1. ScMo3B4 (Amm2): ML-r²SCAN formation energy -0.61 eV per atom